{"compound": "SnYLa₃S₂", "space_group": "Cmcm, No. 63", "system": "(010) face", "method": "ML-r2SCAN meta-GGA", "work function Φ [eV]": 2.46}
{"compound": "TiZrMnK₆O₄F₈", "space_group": "C2/m, No. 12", "method": "ML-r2SCAN meta-GGA", "optical dielectric constant": 2.77}